# Properties predicted by machine learning for known or invented materials

ML-r2SCAN gives the amorphous SiO2/HfO2 interface modified by an oxide layer of 75 at.% Yb and 25 at.% Dy on a cation basis (remark: a learned potential made the glass; this method failed a lab check; the HfO2 is largely crystalline) a Vt shift of -0.300 V. ML-r2SCAN gives the amorphous SiO2/HfO2 interface modified by an oxide layer of 50 at.% Li and 50 at.% Mo on a cation basis (remark: a learned potential made the glass; this method failed a lab check; the HfO2 is largely crystalline) a Vt shift of -0.761 V. ML-r2SCAN predicts that the a-SiO2/thulium oxide/a-HfO2 heterostructure (remark: a learned potential made the glass; this method failed a lab check; the HfO2 is largely crystalline) has a Vt shift of -0.244 V. ML-r2SCAN predicts that the amorphous SiO2/HfO2 interface modified by an oxide layer of 75 at.% B and 25 at.% Bi on a cation basis (remark: a learned potential made the glass; this method failed a lab check; the HfO2 is largely crystalline) has a Vt shift of -0.454 V. ML-r2SCAN gives the amorphous SiO2/HfO2 interface modified by an oxide layer of 75 at.% Ac and 25 at.% Pb on a cation basis (remark: a learned potential made the glass; this method failed a lab check; the HfO2 is largely crystalline) a Vt shift of -0.758 V. ML-r2SCAN predicts that the amorphous SiO2/HfO2 interface modified by an oxide layer of 75 at.% P and 25 at.% Po on a cation basis (remark: a learned potential made the glass; this method failed a lab check; the HfO2 is largely crystalline) has a Vt shift of -1.000 V. ML-r2SCAN predicts that the amorphous SiO2/HfO2 interface modified by an oxide layer of 75 at.% P and 25 at.% Lu on a cation basis (remark: a learned potential made the glass; this method failed a lab check; the HfO2 is largely crystalline) has a Vt shift of -0.378 V. ML-r2SCAN predicts that the amorphous SiO2/HfO2 interface modified by an oxide layer of 50 at.% Ac and 50 at.% Ce on a cation basis (remark: a learned potential made the glass; this method failed a lab check; the HfO2 is largely crystalline) has a Vt shift of -0.540 V. ML-r2SCAN predicts that the amorphous SiO2/HfO2 interface modified by an oxide layer of 75 at.% Ba and 25 at.% Ho on a cation basis (remark: a learned potential made the glass; this method failed a lab check; the HfO2 is largely crystalline) has a Vt shift of -1.149 V. ML-r2SCAN predicts that amorphous SiO2/HfO2 with an oxide layer of 50% Ga and 50% Yb (remark: a learned potential made the glass; this method failed a lab check; the HfO2 is largely crystalline) has a Vt shift of -0.069 V. ML-r2SCAN predicts that amorphous SiO2/HfO2 with an oxide layer of 75% Ba and 25% Yb (remark: a learned potential made the glass; this method failed a lab check; the HfO2 is largely crystalline) has a Vt shift of -1.164 V. ML-r2SCAN predicts that amorphous SiO2/HfO2 with an oxide layer of 75% Ca and 25% C (remark: a learned potential made the glass; this method failed a lab check; the HfO2 is largely crystalline) has a Vt shift of -0.805 V. ML-r2SCAN predicts that the amorphous SiO2/HfO2 interface modified by an oxide layer of 75 at.% Li and 25 at.% Eu on a cation basis (remark: a learned potential made the glass; this method failed a lab check; the HfO2 is largely crystalline) has a Vt shift of -0.770 V. ML-r2SCAN gives the amorphous SiO2/HfO2 interface modified by an oxide layer of 75 at.% Al and 25 at.% Na on a cation basis (remark: a learned potential made the glass; this method failed a lab check; the HfO2 is largely crystalline) a Vt shift of -0.460 V. ML-r2SCAN predicts that the amorphous SiO2/HfO2 interface modified by an oxide layer of 75 at.% Nd and 25 at.% Ba on a cation basis (remark: a learned potential made the glass; this method failed a lab check; the HfO2 is largely crystalline) has a Vt shift of -0.848 V. ML-r2SCAN predicts that the amorphous SiO2/HfO2 interface modified by an oxide layer of 75 at.% Eu and 25 at.% B on a cation basis (remark: a learned potential made the glass; this method failed a lab check; the HfO2 is largely crystalline) has a Vt shift of -0.380 V. ML-r2SCAN predicts that the amorphous SiO2/HfO2 interface modified by an oxide layer of 75 at.% P and 25 at.% Nb on a cation basis (remark: a learned potential made the glass; this method failed a lab check; the HfO2 is largely crystalline) has a Vt shift of -0.473 V. ML-r2SCAN predicts that the amorphous SiO2/HfO2 interface modified by an oxide layer of 75 at.% Sr and 25 at.% Nd on a cation basis (remark: a learned potential made the glass; this method failed a lab check; the HfO2 is largely crystalline) has a Vt shift of -1.045 V. ML-r2SCAN gives the amorphous SiO2/HfO2 interface modified by an oxide layer of 75 at.% Be and 25 at.% La on a cation basis (remark: a learned potential made the glass; this method failed a lab check; the HfO2 is largely crystalline) a Vt shift of -0.168 V. ML-r2SCAN predicts that the amorphous SiO2/HfO2 interface modified by an oxide layer of 75 at.% Th and 25 at.% Zr on a cation basis (remark: a learned potential made the glass; this method failed a lab check; the HfO2 is largely crystalline) has a Vt shift of -0.334 V. ML-r2SCAN predicts that amorphous SiO2/HfO2 with a dipole layer of U oxide (3.6×10¹⁴ cations/cm²) (remark: a learned potential made the glass; this method failed a lab check; the HfO2 is largely crystalline) has a Vt shift of -0.257 V. ML-r2SCAN gives the amorphous SiO2/HfO2 interface modified by an oxide layer of 50 at.% Ho and 50 at.% W on a cation basis (remark: a learned potential made the glass; this method failed a lab check; the HfO2 is largely crystalline) a Vt shift of -0.187 V. ML-r2SCAN gives the amorphous SiO2/HfO2 interface modified by an oxide layer of 50 at.% Hg and 50 at.% La on a cation basis (remark: a learned potential made the glass; this method failed a lab check; the HfO2 is largely crystalline) a Vt shift of -0.765 V.